## ZrNBr (space group R-3m), at 300 K
ML-r²SCAN+rVV10 results
monoisotopic lattice thermal conductivity: 14.0 W/mK

## Cs₃AsSe₃ (space group P2₁/c, monoclinic), (110) face
ML-r²SCAN+rVV10 results
ionization potential: 3.77 eV

## a-Si–Mg–O (20.3 at.% Si, 19.5 at.% Mg and 60.2 at.% O)
ML-hybrid DFT (HSE06) results
remark: a learned potential made the glass
predicted band gap including tail states: 5.39 eV

## La₂IrAu₂ (space group C2/m, monoclinic)
ML-DFT (r2SCAN) results
bare plasma frequency ωpl: 2.75 eV

## a-B–Ge–Hf–O (33.9 at.% B, 2.7 at.% Ge, 2.3 at.% Hf and 61 at.% O)
ML-r²SCAN with HSE06's shift results
remark: a learned potential made the glass; this method failed a lab check
predicted Tauc gap energy ET: 6.70 eV

## PbB5O7F3 (space group Cmc21)
ML-r²SCAN, quasi-harmonic to first order results
mean linear thermal expansion coefficient at 300 K from r2SCAN: 12.1 ppm/°C

## R-3m RbErO2(10-14) on Fm-3m Rb2PbCl6(110)
ML-r²SCAN+rVV10 results
remark: this method failed a lab check
W_sep: 0.45 J/m^2

## amorphous Ta38Si26S19Te17
ML-r²SCAN+rVV10 results
remark: a learned potential made the glass
density (d): 8.52 g/cc

## P6₃/mcm Hf₅Ge₃(10-10)/P6₃/mmc MoTe₂(0001) interface
ML-r²SCAN+rVV10 with HSE06 band edges results
remark: this method failed a lab check
n-type Schottky barrier height: 0.36 eV

## AgO_x-inserted amorphous SiO₂/HfO₂
ML-DFT (r2SCAN) results
remark: a learned potential made the glass; this method failed a lab check; the HfO2 is largely crystalline
ΔVth: -0.945 V

## AgVO3·H2O (space group Pnma), Si on V's site, in the growth that favours it most
ML-r²SCAN+rVV10 with HSE06 band edges results
remark: further charges may be stable
defect formation enthalpy with the Fermi energy at midgap: 1.45 eV

## Ca4Cr3O10 (space group I4/mmm)
ML-hybrid DFT (HSE06) results
electronic dielectric constant: 5.66

## Ba₂SrAg₃Cu₃Si₃Se₁₂ (space group P1, triclinic)
ML-DFT (r2SCAN) results
formation energy per atom: -0.89 eV/atom

## NaLuP₂S₆ (space group P-1, triclinic)
ML-DFT (r2SCAN) results
low-frequency dielectric constant: 10.1

## Li₅TaO₅ (space group C2/m, monoclinic)
ML-GW (G₀W₀@HSE06) results
predicted Eg: 6.70 eV

## CsLa₂AgO₄ (space group Cmcm, orthorhombic), (130) face
ML-r²SCAN+rVV10 results
ionization potential: 3.59 eV